Machine-learning estimates, not calculations

Within ML-predicted r2SCAN+rVV10, hexagonal Pt2Si3(0001) grown on hexagonal ZnO(0001)A (remark: this method failed a lab check: work of separation) is found to have a work of separation of 3.57 J/m².
P-3m1 Ni2In3(10-10) on Pm-3m NiAl(110) was studied in ML-predicted r2SCAN+rVV10, where its work of separation equals 2.42 J/m².
hexagonal Er(0001) grown on 4H SiC(10-10) was studied in ML-predicted r2SCAN+rVV10 (remark: this method failed a lab check: work of separation), where its work of separation equals 3.91 J/m².
Within ML-predicted r2SCAN+rVV10, hexagonal YSi2(10-11) grown on tetragonal TiAl(110) is found to have a work of separation of 2.48 J/m².
Within ML-predicted r2SCAN+rVV10, cubic VRh3(100) grown on hexagonal YGa2(10-11) is found to have a work of separation of 3.78 J/m².
Within ML-predicted r2SCAN+rVV10, Cmc21 Bi2SiO5(100) on Pmc21 AlGaN2(100) [wurtzite (11-20)] is found to have a work of separation of 3.6 J/m².
Within ML-predicted r2SCAN+rVV10, Fm-3m TbAs(100) on I4/mmm TiH2(112) is found to have a work of separation of 1.41 J/m².
Within ML-predicted r2SCAN+rVV10, tetragonal CuInSe2(101) grown on monoclinic Ta2O5(110) is found to have a work of separation of 0.67 J/m².